(107)-oriented Al3Ga3P2 surface (space group I4/mmm, #139)
functional: ML-r2SCAN
meta-GGA (r2SCAN) adsorption energy for *F: -1.7 eV

(0001)-oriented Co2In3 surface (space group P-3m1, #164)
functional: ML-RPBE
DFT (RPBE) adsorption energy for N*: 0.2 eV

(114)-oriented CuGaTi6 surface (space group P-4m2, #115)
functional: an ML model of the study of adsorption in HSE06+D4 (starting from r2SCAN+rVV10's structures)
energy change on hydrogen adsorption using the HSE06 hybrid functional with Grimme's D4 dispersion: -1.4 eV

(01-12)-oriented Ge3InTe surface (space group R-3, #148)
functional: ML-RPBE
DFT (RPBE) adsorption energy for O*: 0.4 eV

(40-3)-oriented AgBa3Sn3 surface (space group C2/m, #12)
functional: ML-RPBE
DFT (RPBE) adsorption energy for S*: -1.7 eV

(31-1)-oriented O3OsSr surface (space group C2/c, #15)
functional: ML-r2SCAN
meta-GGA (r2SCAN) adsorption energy for *H: -1.1 eV

Tm6Co2Ga (space group Immm), (011) surface
functional: ML-RPBE
DFT (RPBE) adsorption energy for C*: 1.3 eV

(0001)-oriented CGaV2 surface (space group P6_3/mmc, #194)
functional: an ML model of the study of adsorption in HSE06 (starting from r2SCAN's structures)
adsorption energy E_ads of H at the HSE06 level: -1.2 eV

(100)-oriented LiS4W3 surface (space group P-1, #2)
functional: an ML model of the study of adsorption in HSE06 (starting from r2SCAN's structures)
adsorption energy E_ads of H at the HSE06 level: 0.2 eV

(20-1)-oriented Ag3SbSn surface (space group P2_1/m, #11)
functional: ML-r2SCAN
meta-GGA (r2SCAN) adsorption energy for *F: -0.4 eV

(110)-oriented MgMo2S8V2 surface (space group Imm2, #44)
functional: ML-r2SCAN
meta-GGA (r2SCAN) adsorption energy for *F: -0.5 eV

(01-18)-oriented CMgTi2 surface (space group R-3m, #166)
functional: an ML model of the study of adsorption in HSE06+D4 (starting from r2SCAN's structures)
energy change on hydrogen adsorption using the HSE06 hybrid functional with Grimme's D4 dispersion: -1.4 eV

TaNi5Be2 (space group P4/mmm), (112) surface
functional: ML-BEEF-vdW, on RPBE's structures
H adsorption energy (BEEF-vdW): -0.6 eV

(110)-oriented AlRu2Zr surface (space group Fm-3m, #225)
functional: ML-RPBE
DFT (RPBE) adsorption energy for H*: -0.9 eV

Hf4TaN5 (space group C2/m), (31-2) surface
functional: an ML model of the study of adsorption in HSE06 (starting from r2SCAN's structures)
adsorption energy E_ads of O at the HSE06 level: -1.6 eV

(010)-oriented Al2C2Sm surface (space group Pnma, #62)
functional: ML-r2SCAN
meta-GGA (r2SCAN) adsorption energy for *H: -1.1 eV

VRh3 (space group I4/mmm), (112) surface
functional: ML-RPBE
ΔE_OH* (RPBE): -0.6 eV

(111)-oriented BeCu surface (space group Pm-3m, #221)
functional: ML-r2SCAN
r2SCAN Ead(COOH): -1.6 eV

Sc (scandium) (space group Im-3m, #229), (110)-oriented surface
functional: ML-RPBE
DFT (RPBE) adsorption energy for O*: -3.5 eV

(100)-oriented GaRuSe3 surface (space group Cmmm, #65)
functional: ML-r2SCAN
meta-GGA (r2SCAN) adsorption energy for *H: 0.0 eV

(001)-oriented Al2BaHfO6 surface (space group P-1, #2)
functional: an ML model of the study of adsorption in HSE06+D4 (starting from r2SCAN's structures)
energy change on fluorine adsorption using the HSE06 hybrid functional with Grimme's D4 dispersion: 2.4 eV

(210)-oriented B6Co13Ni10 surface (space group Fm-3m, #225)
functional: an ML model of the study of adsorption in HSE06 (starting from r2SCAN's structures)
E_ads of OH (HSE06): -0.8 eV

(001)-oriented BCoNi2 surface (space group Pnma, #62)
functional: an ML model of the study of adsorption in HSE06+D4 (starting from r2SCAN's structures)
energy change on oxygen adsorption using the HSE06 hybrid functional with Grimme's D4 dispersion: -0.5 eV

(103)-oriented Al2BeSe4 surface (space group I-42m, #121)
functional: ML-r2SCAN
meta-GGA (r2SCAN) adsorption energy for *H: 0.9 eV